Hf2NiGa (space group P4/mmm)
functional: ML-r²SCAN
abs. cross section per particle volume (small sphere in water, 400–700 nm): 13.9 μm²/μm³

Sc3Ga8Cu3Ge6Pt12 (space group P-62m, hexagonal)
functional: ML-r²SCAN
elastic constant C44: 45.3 GPa

Mo(TeO3)2 (space group Pa-3, cubic)
functional: ML-DD-r²SCANH with spin-orbit coupling
lowest direct band-to-band transition energy minus band gap in DD-r2SCANH: 0.033 eV

Sc4IrZn3 (space group Pmmm)
functional: ML-r²SCAN
DFT+SOC formation energy: -0.59 eV/atom